These calculated values have been blurred a little, so none is exact

monoclinic zirconia (space group P21/c), carbon hopping between interstitial positions, charge state +4 / approximate HSE06 / migration barrier (along [0 0 1]): 0.97 eV
orthorhombic yttrium fluoride (space group Pnma), hydrogen hopping between interstitial positions, charge state -1 / approximate r2SCAN / migration barrier (in all three dimensions): 0.48 eV
Y2O3 (space group Ia-3), C migration by the vacancy mechanism, bixbyite, on O's site, paired with a vacancy of O, charge 0 / approximate HSE06 / migration barrier (in all three dimensions): 2.42 eV
diamond-cubic germanium (space group Fd-3m), aluminum hopping between interstitial positions, charge state +1 / approximate HSE06 / migration barrier (in all three dimensions): 0.72 eV
rutile tin dioxide (space group P42/mnm), vacancy-mediated tantalum diffusion on the tin sublattice, charge state -3 / approximate r2SCAN / migration barrier (along [0 0 1]): 3.39 eV
bulk 2H-molybdenum disulfide (space group P63/mmc), ruthenium hopping between interstitial positions, charge state 0 / approximate r2SCAN (remark: At the highest saddle the closed shell isn't the lowest electronic state; If the spin changes on the way, to 2 unpaired electrons, the barrier in r2SCAN could be as low as 0.87 eV; If the spin changes on the way, to 2 unpaired electrons, the barrier in HSE06 could be as low as 0.78 eV) / migration barrier (within the (0 0 1) plane): 0.75 eV
fcc aluminum (space group Fm-3m), vacancy-mediated manganese diffusion on the aluminum sublattice / approximate r2SCAN / migration barrier (in all three dimensions): 1.22 eV
rock-salt magnesium oxide (space group Fm-3m), sulfur hopping between interstitial positions, charge state +2 / approximate r2SCAN / migration barrier (within the (1 1 1) plane): 0 eV
ordered crystalline IGZO (space group P2/m), lithium hopping between interstitial positions, charge state +1 / approximate r2SCAN / migration barrier (along [0 1 0]): 0.62 eV
rhombohedral yttrium oxyfluoride (space group R-3m), tantalum hopping between interstitial positions, charge state +2, unpaired electrons: 1 / approximate HSE06 (remark: In r2SCAN the search met a form with two or more host atoms on other elements' sites, 2.2 eV under the path's top) / migration barrier (within the (0 0 1) plane): 4.44 eV
Ru (space group P63/mmc), W migration by the vacancy mechanism, hcp, on Ru's site, paired with a vacancy of Ru / approximate r2SCAN / migration barrier (in all three dimensions): 2.89 eV
zinc-blende ZnS (space group F-43m), lithium hopping between interstitial positions, charge state +1 / approximate r2SCAN / migration barrier (in all three dimensions): 0.16 eV